Machine-learning estimates for possibly hypothetical materials (not simulated directly).

Q: What does ML-r2SCAN meta-GGA give for the (0 1 0) surface of Zr4InC2 [#63]?
A: The surface energy γ is 1.9 J/m².

Q: What does ML-r2SCAN meta-GGA give for the (1 1 -1) surface of Zn2HgSnTe2Se2 [#5]?
A: The surface energy γ is 0.2 J/m².